ML-r2SCAN gives DyPd3Ag2 (space group Ibam) a ΔEf of -0.5 eV per atom.
ML-HSE06 + SOC gives the GaAs–ZnSeTe (Te fraction 0.0625) heterointerface grown on InP(001) (remark: this method failed a lab check) a CBM of ZnSe0.9375Te0.0625 relative to GaAs of 0.4 eV.
ML-r2SCAN gives CaMn2ReNi2W2 (space group Cmmm) a B0 of 137 GPa.
ML-r2SCAN+U, with HSE06's ε∞ predicts that Li2HgTeHO5 (space group Pna21) has a static k value of 9.
ML-HSE06 + SOC predicts that the GaP–InGaAs (In fraction 0.3125) heterointerface grown on GaP0.5Sb0.5(001) (remark: this method failed a lab check) has a VBM of GaP relative to In0.3125Ga0.6875As of -0.2 eV.
ML-r2SCAN predicts that a (211)-oriented surface of loellingite FeAs2 (from the bulk band edges) has an E_vac − E_VBM of 5.1 eV.
ML-r2SCAN predicts that Li3C2I (space group Cm) has a shear modulus of elasticity of 10 GPa.
ML-r2SCAN+rVV10 predicts that a (001)-oriented surface of Ba6BeBi3Ir2 (space group P2/m) has a workfunction of 2.1 eV.
ML-r2SCAN+rVV10 with HSE06 band edges gives Na (110) on top of MgF2 (100) an electron barrier height of 1.2 eV.
ML-r2SCAN gives the (001) surface of BiW2Se2S2BrCl2 (space group P1) an E_vac − E_VBM of 5.8 eV.
ML-r2SCAN+rVV10 with HSE06 band edges gives Re (10-10)/1L-PdS2 (remark: this method failed a lab check) an electron barrier height of 1.2 eV.
ML-r2SCAN gives a neutral K vacancy in K4CdSbP (space group R3m) (K-rich) a formation energy of 1.6 eV.
ML-r2SCAN gives Mo2NiZn3 (space group Pmmn) an estimated E_gap of 0.0 eV.
ML-r2SCAN gives Lu2Zr3 (space group Cmcm) an intrinsic resistivity at 300 K of 93 micro-ohm cm.
ML-r2SCAN+rVV10 with HSE06 band edges gives a cubic KCl (110)/orthorhombic AlInN2 (100) [wurtzite (11-20)] junction a VBM of KCl relative to AlInN2 of -2.9 eV.
ML-r2SCAN gives the Cr–Pt antisite pair in CrPt2S4 (space group Imma) (charge: 0) a swap energy ΔE_swap for two nearby atoms of 0.1 eV.
an ML model of a dielectric-dependent hybrid + SOC predicts that the BaSnO3–Ba0.5Pb0.5HfO3 heterointerface grown on SrZr0.75Ti0.25O3(001) (remark: this method failed a lab check) has a CBM of Ba0.5Pb0.5HfO3 relative to BaSnO3 of 1.8 eV.
ML-r2SCAN+D3 predicts that amorphous Ga–Ge–Sb–S (9 at.% Ga, 3 at.% Ge, 25 at.% Sb and 63 at.% S) (remark: a learned potential made the glass) has a form. energy of -0.3 eV per atom.
ML-r2SCAN gives a (0001)-oriented surface of SnAs2O6 (space group P-31m) a γ_surf of 0.2 J/m^2.
ML-r2SCAN+D3 predicts that amorphous Si32Se52Te16 (remark: a learned potential made the glass) has an estimated band gap excluding tail states of 2.0 eV.
ML-r2SCAN+rVV10 gives amorphous SiN (atomic ratio Si:N = 79:21, 2.723 g/cm3) (remark: a learned potential made the glass) a Young's modulus (Y) of 155 GPa.
ML-r2SCAN+rVV10 predicts that amorphous HfTaAlOx (Hf:Ta:Al = 75:19:6) (remark: a learned potential made the glass) has a Young's modulus (Y) of 141 GPa.
ML-r2SCAN with HSE06 band edges gives the Te_Bi defect in CaBi2B4O10 (space group P21/c) (at the chemical potential limit most favorable to the defect) (remark: further charges may be stable) a formation energy ΔEf with the Fermi level at the center of the bandgap of 1.0 eV.
ML-r2SCAN gives Sr2InAsO6 (space group C2/m) an estimated E_gap of 2.1 eV.
ML-r2SCAN+rVV10 predicts that monolayer WSi2N4 on Ti2CCl2 has a work of separation without relaxation of 0.3 J/m^2.
ML-r2SCAN gives the neutral Vac_Gd defect in GdYO3 (space group P63cm) (under gadolinium-rich conditions) a formation energy of 14.0 eV.
ML-r2SCAN gives Ca6Ag2Sn7Au15 (space group I4mm) a shear modulus of elasticity of 18 GPa.
ML-r2SCAN predicts that YbAgF4 (space group I4/mcm) (remark: without LO-TO splitting) has a highest optical phonon frequency at Γ of 445 cm^-1.
ML-DD-RSH-CAM gives the Vac_O defect in Na4ThMo4O16 (space group C2/c) (remark: further charges may be stable) an ε(1+/0) − Ev of 5.8 eV.
ML-HSE06 + SOC predicts that the ZnSSe (Se fraction 0.8125)–In0.4375Al0.4375Ga0.125As0.0625P0.9375 heterointerface grown on GaAs(001) (remark: this method failed a lab check) has a VBM of ZnS0.1875Se0.8125 relative to In0.4375Al0.4375Ga0.125As0.0625P0.9375 of -0.3 eV.
ML-r2SCAN gives HfH2 on AlGaN2(000-1) an interfacial energy γ of 0.3 J/m^2.
ML-r2SCAN+U predicts that the (100) surface of C6H4B2O4 (space group Pbca) has a γ_surf of 0.1 J/m^2.